Surrogate-model predictions for known or invented materials (not calculations):

ML-r²SCAN+rVV10 predicts that a CuPd(110) coating on Ta$_{2}$O$_{5}$(100) (remark: this method failed a lab check) has a reversible work per unit area to separate the interface into two free surfaces of 1.1 J/m2.

ML-r²SCAN+rVV10 predicts that a Cu$_{3}$Au(111) coating on HfSi$_{2}$(101) (remark: this method failed a lab check) has a reversible work per unit area to separate the interface into two free surfaces of 2.7 J/m2.

ML-r²SCAN+rVV10 gives La(111) on Zr-ended SrZrO3(010) (orthorhombic perovskite structure) (remark: this method failed a lab check) a reversible work per unit area to separate the interface into two free surfaces of 1.8 J/m2.

ML-r²SCAN+rVV10 predicts that a TiN(001) coating on V-terminated VB$_{2}$(0001) (remark: this method failed a lab check) has a reversible work per unit area to separate the interface into two free surfaces of 3.2 J/m2.

ML-r²SCAN+rVV10 predicts that Al3Sc(111) on Ta-ended Ta2AlC(0001) (211 MAX structure) (remark: this method failed a lab check) has a reversible work per unit area to separate the interface into two free surfaces of 4.0 J/m2.

ML-r²SCAN+rVV10 gives a Rh(001) coating on PbF$_{2}$(111) (remark: this method failed a lab check) a reversible work per unit area to separate the interface into two free surfaces of 1.0 J/m2.

ML-r²SCAN+rVV10 gives CuAu(101) on N-ended TaN(11−21) (ε-TaN structure) (remark: this method failed a lab check) a reversible work per unit area to separate the interface into two free surfaces of 2.2 J/m2.

ML-r²SCAN+rVV10 predicts that an Os(0001) coating on V$_{2}$O$_{5}$(001) (remark: this method failed a lab check) has a reversible work per unit area to separate the interface into two free surfaces of 1.1 J/m2.

ML-r²SCAN+rVV10 predicts that a Co(0001) coating on CoSi$_{2}$(111) (remark: this method failed a lab check) has a reversible work per unit area to separate the interface into two free surfaces of 3.9 J/m2.

ML-r²SCAN+rVV10 predicts that an Au(001) coating on C-terminated Ti$_{3}$AlC(111) (remark: this method failed a lab check) has a reversible work per unit area to separate the interface into two free surfaces of 3.2 J/m2.

ML-r²SCAN+rVV10 predicts that a TiN(001) coating on ZnTiO$_{3}$(0001) (remark: this method failed a lab check) has a reversible work per unit area to separate the interface into two free surfaces of 1.1 J/m2.

ML-r²SCAN+rVV10 gives a W(110) coating on Mg-terminated MgB$_{2}$(0001) (remark: this method failed a lab check) a reversible work per unit area to separate the interface into two free surfaces of 3.4 J/m2.

ML-r²SCAN+rVV10 predicts that a Cr(110) coating on ZnWO$_{4}$(010) (remark: this method failed a lab check) has a reversible work per unit area to separate the interface into two free surfaces of 1.8 J/m2.

ML-r²SCAN+rVV10 gives Pt(111) on BeO(10−10) (wurtzite structure) (remark: this method failed a lab check) a reversible work per unit area to separate the interface into two free surfaces of 0.8 J/m2.

ML-r²SCAN+rVV10 gives a K(110) coating on Mo$_{2}$C(110) (remark: this method failed a lab check) a reversible work per unit area to separate the interface into two free surfaces of 1.2 J/m2.

ML-r²SCAN+rVV10 gives TiAl(101) on ZrC(110) (rock salt structure) (remark: this method failed a lab check) a reversible work per unit area to separate the interface into two free surfaces of 4.3 J/m2.

ML-r²SCAN+rVV10 predicts that an Ag(111) coating on LaPO$_{4}$(010) (remark: this method failed a lab check) has a reversible work per unit area to separate the interface into two free surfaces of 0.5 J/m2.

ML-r²SCAN+rVV10 gives an Ir(111) coating on NbN(110) (remark: this method failed a lab check) a reversible work per unit area to separate the interface into two free surfaces of 4.3 J/m2.

ML-r²SCAN+rVV10 predicts that CoAl(110) on LaPO4(001) (monazite structure) (remark: this method failed a lab check) has a reversible work per unit area to separate the interface into two free surfaces of 0.8 J/m2.

ML-r²SCAN+rVV10 gives Cr(110) on BaF2(110) (fluorite structure) (remark: this method failed a lab check) a reversible work per unit area to separate the interface into two free surfaces of 0.6 J/m2.

ML-r²SCAN+rVV10 predicts that an Al(111) coating on PtSi(011) (remark: this method failed a lab check) has a reversible work per unit area to separate the interface into two free surfaces of 2.0 J/m2.

ML-r²SCAN+rVV10 gives a Hf(0001) coating on NbB(111) (remark: this method failed a lab check) a reversible work per unit area to separate the interface into two free surfaces of 4.5 J/m2.

ML-r²SCAN+rVV10 predicts that Ir(001) on Sn-ended Zr2SnC(0001) (211 MAX structure) (remark: this method failed a lab check) has a reversible work per unit area to separate the interface into two free surfaces of 4.4 J/m2.

ML-r²SCAN+rVV10 gives a Cu(111) coating on CaZrO$_{3}$(001) (remark: this method failed a lab check) a reversible work per unit area to separate the interface into two free surfaces of 1.1 J/m2.

ML-r²SCAN+rVV10 gives a Cu(111) coating on CeO$_{2}$(110) (remark: this method failed a lab check) a reversible work per unit area to separate the interface into two free surfaces of 1.2 J/m2.

ML-r²SCAN+rVV10 predicts that a Li(110) coating on MoC(10$\bar{1}$0) (remark: this method failed a lab check) has a reversible work per unit area to separate the interface into two free surfaces of 2.7 J/m2.

ML-r²SCAN+rVV10 gives a Na(110) coating on V$_{2}$C(110) (remark: this method failed a lab check) a reversible work per unit area to separate the interface into two free surfaces of 1.3 J/m2.

ML-r²SCAN+rVV10 predicts that a Pd(111) coating on Ga-terminated Ti$_{2}$GaC(0001) (remark: this method failed a lab check) has a reversible work per unit area to separate the interface into two free surfaces of 4.2 J/m2.

ML-r²SCAN+rVV10 gives a TiN(001) coating on VN(110) (remark: this method failed a lab check) a reversible work per unit area to separate the interface into two free surfaces of 2.5 J/m2.

ML-r²SCAN+rVV10 gives an Ir(111) coating on NbO(110) (remark: this method failed a lab check) a reversible work per unit area to separate the interface into two free surfaces of 4.0 J/m2.

ML-r²SCAN+rVV10 predicts that Sb(0001) on O-ended PdCoO2(0001) (delafossite structure) (remark: this method failed a lab check) has a reversible work per unit area to separate the interface into two free surfaces of 1.5 J/m2.

ML-r²SCAN+rVV10 gives Ti(0001) on CaF2(110) (fluorite structure) (remark: this method failed a lab check) a reversible work per unit area to separate the interface into two free surfaces of 1.0 J/m2.